tetragonal Rh$_{2}$LaGe$_{2}$(001) surface (space group #139) by ML-DFT-r2SCAN => work function 2.24 eV
Al(001) deposited on Sc$_{2}$O$_{3}$(110) (bixbyite type) by ML-r2SCAN+rVV10 with HSE06 band edges => electron barrier 1.49 eV